Machine-learning estimates, not calculations

Task: estimate the ML-estimated HSE06 result for iodine on the oxygen site next to an oxygen interstitial in polar orthorhombic HfO2 (remark: shallow levels aren't counted).
Answer: +5/+3 level below the conduction band minimum 5.55 eV

Task: estimate the ML-HSE06 result for beryllium on the silicon site paired with niobium substituting for silicon in Si2N2O (Cmc21) (remark: shallow levels aren't counted).
Answer: +1/0 thermodynamic level below the CBM 6.19 eV

Q: What does ML-HSE06 give for a nearest-neighbor pair of an extra, interstitial F atom and W in place of one Ge atom in diamond-cubic Ge (remark: shallow levels aren't counted)?
A: The transition level below conduction band (+1/0) is 0.06 eV.

Task: estimate the estimated HSE06 result for the first-neighbour pair formed by an interstitial Li atom and an empty Ge lattice site in zinc-blende SiGe (F-43m) (an ordered alloy) (remark: shallow levels aren't counted).
Answer: transition level below conduction band (-1/-2) 0.36 eV

Task: estimate the ML-predicted HSE06 result for carbon substituting for gallium paired with a niobium atom occupying a gallium site in β-Ga2O3 (C2/m) (remark: shallow levels aren't counted).
Answer: +2/+1 thermodynamic level below the CBM 0.99 eV

Q: What does estimated HSE06 give for the first-neighbour pair formed by Re substituting for Zr and O at an interstitial site in monoclinic ZrO2 (P21/c) (remark: shallow levels aren't counted)?
A: The energy of the +3/+1 transition below the conduction band bottom is 3.49 eV.

Task: estimate the ML-HSE06 result for K on Be's site next to interstitial F in wurtzite BeO (P63mc) (remark: shallow levels aren't counted).
Answer: -1/-2 thermodynamic level below the CBM 6.05 eV

Q: What does ML-estimated HSE06 give for a complex of Ba at an Al site and a P_O substitution in θ-Al2O3 (C2/m) (remark: shallow levels aren't counted)?
A: The ε(+2/0) measured down from the conduction band edge is 4.03 eV.

Q: What does ML-predicted HSE06 give for Ge on B's site next to interstitial O in cubic BN (remark: shallow levels aren't counted)?
A: The +1/-1 level below the conduction band minimum is 2.59 eV.

Q: What does ML-estimated HSE06 give for Ag replacing a C atom next to substitutional Ge on the Si sublattice in 4H-SiC (P63mc) (remark: shallow levels aren't counted)?
A: The transition level below conduction band (+1/0) is 2.2 eV.

Task: estimate the ML-estimated HSE06 result for one Mn atom in an interstitial position directly beside a single C atom replacing N in wurtzite GaN (P63mc) (remark: shallow levels aren't counted).
Answer: ε(0/-1) measured down from the conduction band edge 0.07 eV

Q: What does ML-estimated HSE06 give for the Cu_In-Nb_In complex in cubic In2O3 (remark: shallow levels aren't counted)?
A: The +1/0 thermodynamic level below the CBM is 1.49 eV.

Task: estimate the estimated HSE06 result for Zn on Al's site next to interstitial vanadium (V, which isn't a vacancy) in wurtzite AlN (P63mc) (remark: shallow levels aren't counted).
Answer: (0/-1) acceptor level below the conduction band 0.79 eV

Q: What does estimated HSE06 give for the nearest-neighbour pair of Fe at a site normally held by Si and one Be atom in place of a host Si atom in β-Si3N4 (remark: shallow levels aren't counted)?
A: The -1/-2 transition level relative to the CBM (downward) is 4.22 eV.

Task: estimate the ML-estimated HSE06 result for a nearest-neighbor pair of substitutional platinum on the silicon sublattice and a Ge_Si substitution in diamond cubic Si (Fd-3m) (remark: shallow levels aren't counted).
Answer: transition level below conduction band (+2/+1) 1.13 eV

Q: What does ML-HSE06 give for the nearest-neighbour pair of Zn on the Ga sublattice and an interstitial Zn atom in InGaZnO4 (P2/m) (an ordered alloy) (remark: shallow levels aren't counted)?
A: The depth of the +2/+1 level below the CBM is 2.5 eV.

Q: What does estimated HSE06 give for the first-neighbour pair formed by Na substituting for Ge and Ca substituting for Ge in rutile GeO2 (remark: shallow levels aren't counted)?
A: The charge transition level (-3/-4) below the conduction band minimum is 1.18 eV.

Task: estimate the ML-estimated HSE06 result for one F atom in an interstitial position next to Zn occupying one O site in wurtzite ZnO (remark: shallow levels aren't counted).
Answer: energy of the +1/0 transition below the conduction band bottom 0.17 eV

Q: What does surrogate HSE06 give for Ge substituting for Sn directly beside the Sn-on-O substitution in rutile SnO2 (remark: shallow levels aren't counted)?
A: The E_C − ε(+6/+4) is 2.1 eV.

Q: What does estimated HSE06 give for a nearest-neighbor pair of interstitial Na and Hf at a Mo site in 2H-MoS2 (remark: shallow levels aren't counted)?
A: The energy of the 0/-1 transition below the conduction band bottom is 1.24 eV.